# Approximate values from a learned model for known or invented materials (not calculations)

With ML-r2SCAN, we obtain for the (001) surface of monoclinic Ba1 S8 Ti5 in C2/m an adsorption energy of N by r2SCAN of -0.2 eV.

Calculations on the (10-10) surface of hexagonal Mn1 Pt5 in P-62m with ML-r2SCAN yield an adsorption energy of H2O by r2SCAN of -0.7 eV.